Estimated by a model fitted to DFT

When the cubic LaRu2(111)/trigonal SrZn2As2(0001) interface is calculated with ML-estimated r2SCAN+rVV10 (remark: this method failed a lab check: work of separation), the ideal work of separation is 1.8 J/m2.
We ran ML-estimated r2SCAN+rVV10 on the orthorhombic Nb3B4(001)/hexagonal BaAg5(11-21) interface and found that its ideal work of separation is 2.5 J/m2.
We ran ML-estimated r2SCAN+rVV10 on F-43m CuI(111)A on P63/mmc MoSe2(0001) and found that its ideal work of separation is 0.2 J/m2.
We ran ML-estimated r2SCAN+rVV10 on Pm-3m NiAl(110) on Pmmn RuB2(100) and found that its ideal work of separation is 3.7 J/m2.